# Values estimated by a neural network for known or invented materials (not calculations)

ML-r²SCAN+rVV10 predicts that ordered Zr0.5Ti0.5S2 (C2/m) has a rigidity modulus of 27.4 GPa.
ML-r²SCAN+rVV10 predicts that NiFe3S4 (Pm) has an E_f of -0.51 eV atom⁻¹.
ML-r²SCAN+rVV10 with HSE06 band edges gives R-3m Y2C(0001) on I4/mmm Ca2ZnN2(001) (remark: this method failed a lab check) a Schottky barrier to the conduction band of 0.74 eV.
ML-r²SCAN+rVV10 with HSE06 band edges predicts that the Al(111)/ML SnSe2 junction (remark: this method failed a lab check) has a Schottky barrier to the conduction band of 0.43 eV.
ML-r²SCAN+rVV10 with HSE06 band edges gives Imm2 Cu2GeTe3(101) on P312 SrGeTeO6(11-22) (remark: this method failed a lab check) a Schottky barrier to the conduction band of 1.41 eV.
ML-r²SCAN gives ordered MgSb0.125As0.875 (F-43m) an average linear thermal expansion coefficient at 300 K of 7.3 ppm/K.
ML-r²SCAN with HSE06 band edges gives interstitial H in InGaO3 (P63/mmc) (in the growth that favours it most) (remark: further charges may be stable) a formation energy with the Fermi level at midgap of -0.06 eV.
ML-r²SCAN+rVV10 with HSE06 band edges predicts that Al3Sc(111) on TiO2(101) (rutile structure) has a Schottky barrier to the conduction band of 0.33 eV.
an ML model of a dielectric-dependent hybrid+SOC predicts that β-Al0.75In0.25GaO3/β-Al0.5In0.5GaO3 on β-Al0.75Ga1.25O3(−201) (remark: this method failed a lab check) has a band offset CBM(β-Al0.5In0.5GaO3) − CBM(β-Al0.75In0.25GaO3) of -0.46 eV.
ML-r²SCAN gives the Au2Bi/Si(100) interface an interface energy of 0.40 J/m^2.
ML-r²SCAN with HSE06 band edges gives the BeCu/c-BN(001) interface (remark: this method failed a lab check) a Schottky barrier to the conduction band of 3.09 eV.
ML-HSE06+SOC predicts that a Ga0.0625In0.9375As/HgS heterostructure on GaAs0.625Sb0.375(001) (remark: this method failed a lab check) has a band offset CBM(HgS) − CBM(In0.9375Ga0.0625As) of -0.50 eV.